Surrogate-model predictions

crystal	method	remark	work of separation [J/m²]
Pnma ZrGe(001) on P42/mnm CrO2(110)	ML-r2SCAN+rVV10	-	2.41
R-3c Ni3C(01-12) on Cmcm TiSi2(001)	ML-r2SCAN+rVV10	-	4.04
B20 PdGa(100) covered by tetragonal NbP(001)	ML-r2SCAN+rVV10	-	3.51
cubic ZrMo₂(110) covered by fcc Pb(100)	ML-r2SCAN+rVV10	-	2.46
MAX-phase Ti₂AlN(0001) covered by α-Pt₂Si(101)	ML-r2SCAN+rVV10	-	4.54
Fm-3m PtIn2(110) on Cmcm ZrSi(001)	ML-r2SCAN+rVV10	-	2.18
P-6m2 TaN(10-11) on P6/mmm VB2(10-11)	ML-r2SCAN+rVV10	-	5.9
thortveitite-type In₂Si₂O₇(110) covered by hexagonal Mg(0001)	ML-r2SCAN+rVV10	this method failed a lab check: work of separation	1.85
P63/mmc Ti2GaC(0001) on Pmmn CrSBr(001)	ML-r2SCAN+rVV10	this method failed a lab check: work of separation	1.05
tetragonal PbClF(001) covered by tetragonal Ti₅Te₄(110)	ML-r2SCAN+rVV10	this method failed a lab check: work of separation	0.27
orthorhombic ScAlN₂(100) [wurtzite (11-20)] covered by rhombohedral Ba₃As₂O₈(0001)	ML-r2SCAN+rVV10	-	0.93
Cmce Ga(111) on R32 Ni3Se2(01-12)	ML-r2SCAN+rVV10	-	1.72
trigonal MgI₂(011̄1) covered by bcc W(111)	ML-r2SCAN+rVV10	this method failed a lab check: work of separation	1.18
Cmcm HfGe2(021) on F-43m SiGe(110)	ML-r2SCAN+rVV10	this method failed a lab check: work of separation	1.86
cubic TmMg(110) covered by tetragonal CoPt(101)	ML-r2SCAN+rVV10	-	3.92
B2 TbMg(111) covered by hexagonal Ti₂AlC(0001)	ML-r2SCAN+rVV10	-	2.8